Within ML-r2SCAN, Li4C4Bi (space group P-3m1) is found to have a predicted band gap of 0.00 eV.

Within ML-r2SCAN, the V₃Pt/amorphous HfO₂ interface, with 2 O/nm² at the interface (remark: a learned potential made the glass) is found to have a unrelaxed work of separation of 3.41 J/m².

the BePd/Ge(111) interface was studied in ML-r2SCAN, where its interface energy equals 0.62 J/m².

Li₅GaS₄ (space group P4̄2m, no. 111) was studied in ML-r2SCAN (remark: without LO-TO splitting), where its top optical phonon equals 439 cm⁻¹.

Pb₂AcIClF₅ (space group C2, no. 5) was studied in ML-r2SCAN, where its electronic permittivity by r2SCAN equals 3.95.

A (111)-oriented surface of Cs₂AgGaF₆ (space group Fm3̄m, no. 225) was studied in ML-r2SCAN, where its ionization potential equals 5.20 eV.

Eu3BO6 (space group R-3) was studied in ML-r2SCAN, where its predicted band gap equals 0.19 eV.

dimolybdenum pentoxide (space group P1̄, no. 2) was studied in ML-r2SCAN, quasi-harmonic to first order, where its mean linear thermal expansion at 300 K by r2SCAN equals 4.5 10⁻⁶/K.